| Compound | Symmetry | Case | Theory | Remark | Result |
|---|---|---|---|---|---|
| lanthanum monosilicate (La2SiO5) | C2/c | point defect Zr(La), at the chemical potential limit most favorable to the defect | ML-r²SCAN with HSE06 band edges | further charges may be stable | charge-state +1 formation energy (EF at the VB maximum) -3.54 eV |
| MgCdSi2As4 | I-4 | - | ML-r2SCAN | - | largest thickness-shear coupling k² 0.2 % |
| Co5Pb3 | Pbam | - | ML-r2SCAN | - | Young's modulus of elasticity 69 GPa |
| MgZr9Ta2 | P4/mmm | - | ML-r2SCAN | - | maximum Drude plasma frequency 3.56 eV |
| Mn2Sb3O5I3 | P-1 | - | ML-r²SCAN+U | - | K 19 GPa |
| Ba2ZnS2F2 | P-4m2 | - | ML-r²SCAN+rVV10 and r²SCAN | - | binding energy of the hole polaron 172 meV |
| Li15Au4 | I-43d | - | ML-r2SCAN | - | figure of merit ρ0λ 23.7 ×10⁻¹⁶ Ω m² |
| Ru9H11FCu2O10 | Cmcm | - | ML-r²SCAN+rVV10 | - | K 122 GPa |
| SrNdGaO4 | P21/c | - | ML-r²SCAN + SOC | - | spin-splitting coefficient αCB 0.0000 eV Å |
| Zr2SiO6 | P-1 | - | ML-r2SCAN | - | K 159 GPa |
| Pd12Cu6Sn | R-3 | - | ML-r2SCAN | - | real dielectric function ε1(633 nm) -10.1 |
| Ga4GeTe7 | Pmn2_1 | - | ML-r²SCAN+rVV10 shifted to the HSE06 gap | - | estimated excess of the optical onset over the energy gap 0.273 eV |